Estimates, from a fitted model

Columns: ML-estimated heat of formation [eV atom⁻¹]; ML-estimated bulk modulus B [GPa]
Pb2MgSO6 (No. 225): -1.8 70
SnGe2Au2: -0.08 87
CsNaHf2Ti2S9: -1.6 39.1
BCa6N5: -1.1 79
WSb0.882P0.098: 0.01 155
AlAsH4Te2O8: -1.4 41.5
Ba3La4As13: -1.1 48.5
Yb2Ir2Se7: -1.0 73
RbB5.6133C0.0567: -0.14 127
TaAlSn2: -0.11 102
AsNO: -0.47 39.4
KYFeAgS4: -1.3 42.4
CaGaSiO4F: -3.1 124
Ga3CrO6: -2.3 203
Sr2SbI: -1.5 25.9
Rb2FePbCl9: -1.4 16.2